Estimates for ideal, clean interfaces

ML-r²SCAN+rVV10 predicts that a FeAl6(111)/ZrTe2(0001) junction has a work of separation of 0.6 J/m².

ML-r²SCAN+rVV10 gives P63/mmc MnAs(10-11) on I4/m Nb5Se4(110) a work of separation of 1.4 J/m².